Estimates from a network trained on simulations for possibly hypothetical materials (not first-principles results).

crystal, space group, system, functional, remark, result
Y2Sn, Pnma, -, ML-r²SCAN, -, plasma energy 1.8 eV
In3Ga3As2P4, I-42d, -, ML-r²SCAN, -, optical dielectric constant 10
Al2O2Se, P6_3/mmc, "Cl atom occupying an O lattice site, in the growth that favours it most", ML-r2SCAN with HSE06 band edges, further charges may be stable, defect formation enthalpy with the Fermi energy at midgap 3.2 eV
hexagonal MoS2(0001) deposited on GaAs(111)B, -, -, ML-r2SCAN+rVV10, this method failed a lab check, work of interfacial separation 0.4 J m⁻²
Al3NbO6, P1, -, ML-r2SCAN+rVV10, -, effective mass of electrons 3 m_e
amorphous Ti0.63Si0.15La0.14Hf0.08O1.93, -, -, ML-r2SCAN+rVV10, a learned potential made the glass, density ρ 4.6 g/cm^3
Mg2HCl3, R-3m, interstitial Cl, ML-DD-RSH-CAM, further charges may be stable, (+1/0) defect level above the top of the valence band 3.2 eV
"MnAs(10-10) deposited on cubic C(111), lattice match 2", -, -, ML-r2SCAN+rVV10, this method failed a lab check, work of interfacial separation 3.4 J m⁻²
Sc5TiAl3, P6_3/mcm, -, ML-r²SCAN, -, estimated band gap 0.0 eV
YPd2Sb, Fm-3m, -, ML-r²SCAN, -, estimated band gap 0.0 eV
amorphous As24Y76, -, -, ML-r2SCAN+rVV10, a learned potential made the glass, formation energy -0.7 eV atom⁻¹
amorphous Si0.35P0.27Ge0.2Al0.18O2.04, -, -, ML-r2SCAN+rVV10, a learned potential made the glass, Young modulus 60 GPa
Y solute in Mo at 500 K, -, -, ML-r²SCAN, -, Gibbs free energy of grain boundary segregation -1.5 eV
Sr3Al2N4, C2/c, Sr-on-Al antisite, ML-HSE06, further charges may be stable, (0/-1) defect level above the top of the valence band 0.9 eV
Si(110) deposited on Ga2AsP(001) [zincblende (100)], -, -, ML-r2SCAN+rVV10, this method failed a lab check, work of interfacial separation 2.1 J m⁻²
Fm-3m CaTe(100) on P63/mmc Na3As(0001), -, -, ML-r2SCAN+rVV10 with HSE06 band edges, -, ΔEv (film relative to the substrate) -0.7 eV